Task: estimate the ML-DFT-r2SCAN result for La2TiCdAs2O2 in #115.
Answer: formation energy -2.1 eV/atom

Q: What does ML-r2SCAN+rVV10 with HSE06 band edges give for the iridium triphosphide (110) (Im-3)/AlInN2(110) (Pmc21) [wurtzite (10-10)] heterointerface?
A: The valence offset (film less substrate) is 2.4 eV.